ML estimates for possibly hypothetical materials (not first-principles results)

YCd5In4PSe11 (P3m1, no. 156)
functional: ML-r2SCAN
clamped-ion permittivity ε_∞ computed with the r2SCAN functional: 7.15

Rb2NaCrF6 (Fm-3m, no. 225)
functional: ML-HSE06
high-frequency dielectric constant: 2.15

CdLaBr5 (Cmcm)
functional: ML-r2SCAN
clamped-ion permittivity ε_∞ computed with the r2SCAN functional: 4.00

Hf2Ga2O7 (Cm, no. 8)
functional: ML-r2SCAN
high-frequency dielectric constant: 3.88

P2WO8 (Cm, no. 8)
functional: ML-r2SCAN
high-frequency dielectric constant: 3.31

CaMnF6 (R-3, no. 148)
functional: ML-HSE06
high-frequency dielectric constant: 2.26

LiGdBeWN4 (Pc, no. 7)
functional: ML-r2SCAN
clamped-ion permittivity ε_∞ computed with the r2SCAN functional: 5.89

Ag2CdSnS4 (I-42m, no. 121)
functional: ML-r2SCAN
high-frequency dielectric constant: 6.94

sodium plumbate (C2/c, no. 15)
functional: ML-r2SCAN
high-frequency dielectric constant: 4.15

Mg3(PO4)2 (C2/c)
functional: ML-HSE06
high-frequency dielectric constant: 2.38

Zn2Te7Se4 (Ama2, no. 40)
functional: ML-r2SCAN
clamped-ion permittivity ε_∞ computed with the r2SCAN functional: 12.7

Fr2VBiSe4S (C2/m, no. 12)
functional: ML-HSE06
high-frequency dielectric constant: 5.42

CaMgGe2N4 (P42_12, no. 90)
functional: ML-HSE06
high-frequency dielectric constant: 4.79

CaHf(BO3)2 (R-3, no. 148)
functional: ML-HSE06
high-frequency dielectric constant: 3.05

MgZn2Ni4S7 (P2/m)
functional: ML-r2SCAN
clamped-ion permittivity ε_∞ computed with the r2SCAN functional: 10.3

Li4MgTiS10O35 (R-3c, no. 167)
functional: ML-r²SCANh
high-frequency dielectric constant: 2.46

SrCd2As2 (P-3m1, no. 164)
functional: ML-r2SCAN
high-frequency dielectric constant: 11.2

Li2ZnIn2Se5 (C2221)
functional: ML-r2SCAN
clamped-ion permittivity ε_∞ computed with the r2SCAN functional: 5.64

NaCd2GaTe4 (I-42m, no. 121)
functional: ML-r2SCAN
clamped-ion permittivity ε_∞ computed with the r2SCAN functional: 6.85

MgGeAsP (Cc, no. 9)
functional: ML-HSE06
high-frequency dielectric constant: 8.7

Ra2ScAlS5 (Cmc21)
functional: ML-HSE06
high-frequency dielectric constant: 4.88

V2MoO8 (P1, no. 1)
functional: ML-r2SCAN
high-frequency dielectric constant: 5.75

ZrGa5CuRh2S14 (P4_2/m, no. 84)
functional: ML-HSE06
high-frequency dielectric constant: 8.5

Ca2PdF6 (P4_2/mnm, no. 136)
functional: ML-r2SCAN
clamped-ion permittivity ε_∞ computed with the r2SCAN functional: 2.34